Estimates, from a fitted model

For each compound: ML-estimated band-gap energy [electron volts]; ML-estimated melting temperature [K]; ML-estimated Debye temperature [K]; ML-estimated atomic volume Ω [Å³ per atom]; ML-estimated bulk modulus K [GPa]
Cl12Cs4NiSb2 2.45 868 159 30.8 16
GdGeNaS4 3.18 1257 245 23.5 36
Sb0.5Bi0.5SeI 1.42 769 132 31.7 23
Mg0.91Zn0.09O 6.91 2483 858 9.36 160
Se6Ta3V 0.11 1691 254 19.74 90
NaSc0.8In0.2O2 5.43 2017 592 11.80 110
GeS2Sr2Te2 1.49 1302 206 29.1 35
Cu2.07Zn1.06Ge0.86Si0.04Sn0.06Se4 1.38 1136 266 21.8 67
Br2C4CuO4 2.64 506 189 18.23 11
TlBaI3 3.17 774 106 42.7 16
Cu1.81Zn0.19O 2.09 1368 225 12.92 110
Tl0.8In0.9Sn0.1Se2 1.74 939 151 28.4 24
Al5As4P 2.14 1991 405 22.2 77
EuGa2.44Al0.56S6 2.48 1377 277 22.1 49
FeIn2S3Se 1.30 1325 226 23.4 43
EuCr6In2Se13 0.83 1387 239 22.2 67
Li4CuO4 1.73 1120 558 9.51 67
Cl6FeNaRb2 2.20 780 211 26.3 22
Li6AsTe0.3S4.7I 2.47 984 270 20.9 28
GeMgO6Sr3 5.05 1906 441 13.82 100
Na2.5Y0.7Nb0.3Cl6 3.87 767 227 25.3 18
PGa0.178Al0.712N 2.20 1533 643 13.18 130
NiI0.3Cl1.7 2.93 940 199 22.1 23
Sc2Hf2O7 4.78 2538 547 11.90 190
Ca3Ni2Se5 0.73 1391 253 21.9 52
InSb0.05As0.95 0.36 1106 243 28.2 58
K2Se0.05Te0.95 2.00 1162 162 44.7 15
GeSe6Te2 1.26 657 170 27.8 23
La0.9Ce0.1Mn4P12 0.12 1502 633 14.75 130
BFeS4Sn 1.41 1068 271 19.24 40
F4HORbTe 5.58 572 197 16.18 17
FeGaMgO4 2.46 1841 628 10.46 180